- amorphous S48Sr23Ga23Zr6 oxide: ML-r²SCAN+rVV10 (remark: a learned potential made the glass) mass density ρ$_m$ 3.68 g/cc
- amorphous P oxide: ML-r²SCAN+rVV10 (remark: a learned potential made the glass) mass density ρ$_m$ 2.58 g/cc
- amorphous tin zinc aluminum oxide (Sn$_{0.76}$Zn$_{0.17}$Al$_{0.07}$O$_{1.795}$): ML-r²SCAN+rVV10 (remark: a learned potential made the glass) mass density ρ$_m$ 6.30 g/cc
- a-AlBTeON (21.8 at.% Al, 13.9 at.% B, 7.8 at.% Te, 31.1 at.% O and 25.4 at.% N): ML-r²SCAN+rVV10 (remark: a learned potential made the glass) mass density ρ$_m$ 3.53 g/cc
- amorphous hafnium lutetium oxide (Hf$_{0.86}$Lu$_{0.14}$O$_{1.93}$): ML-r²SCAN+rVV10 (remark: a learned potential made the glass) mass density ρ$_m$ 9.48 g/cc
- a-Ge-Se-As-Sb (29 at.% Se, 27 at.% As and 7 at.% Sb, balance Ge): ML-r²SCAN+rVV10 (remark: a learned potential made the glass) mass density ρ$_m$ 4.96 g/cc
- amorphous Si59Ga25Ge16 oxide: ML-r²SCAN+rVV10 (remark: a learned potential made the glass) mass density ρ$_m$ 2.95 g/cc
- amorphous Mn45Nb41P14 oxide: ML-r²SCAN+rVV10 (remark: a learned potential made the glass) mass density ρ$_m$ 4.07 g/cc